These calculated values have been blurred a little, so none is exact

approximate HSE06 gives Zr on Hf's site next to a vacancy of Hf in monoclinic HfO2 (remark: the host may rearrange around Zr_Hf–v_Hf(+1); a lower state of Zr_Hf–v_Hf(+1) may be missing; the host may rearrange around Zr_Hf–v_Hf(0)) a ε(+1/0) − E_V of 0.82 eV.